Rough figures, taken from calculations and perturbed at random

1. 4H-SiC [P63mc], extra F atom between lattice sites next to one F atom in an interstitial position: approximate HSE06 binding energy for E_F pinned at the conduction band's bottom -0.62 eV
2. θ-Al2O3, first-neighbour pair formed by substitutional Mg on the Al site and the Al vacancy: approximate HSE06 (remark: the host may rearrange around Mg_Al–v_Al(+1); Mg_Al–v_Al can rearrange into a lower defect) +1/-1 thermodynamic level (from VBM) 1.42 eV
3. Si [Fd-3m], Se migration by the vacancy mechanism, diamond-cubic, on Si's site, paired with a vacancy of Si, charge 0, unpaired electrons: 2: approximate r2SCAN (remark: If the spin changes on the way, to 0 unpaired electrons, the barrier in r2SCAN could be as low as 2.00 eV; If the spin changes on the way, to 0 unpaired electrons, the barrier in HSE06 could be as low as 2.01 eV) rate-limiting migration barrier (in all three dimensions) 2.22 eV
4. Hf0.5Zr0.5O2 in hafnia's polar orthorhombic form, with Hf and Zr in alternate (001) planes, Al on Zr's site: approximate HSE06 (remark: the host may rearrange around Al_Zr(+1)) +1/0 level, VBM-referenced 0.41 eV